Formula, Symmetry, System, Theory, Remark, Result
TaTlS₃, Pnma, Br_S, ML-HSE06, further charges may be stable, (1+/0) CTL above the VBM 1.07 eV
a-(La₂O₃)₀.₆₀₇(SiO₂)₀.₂₉₁(Ga₂O₃)₀.₁₀₃, -, -, ML-r2SCAN with HSE06's shift, a learned potential made the glass; this method failed a lab check, estimated Eg (Tauc) 5.29 eV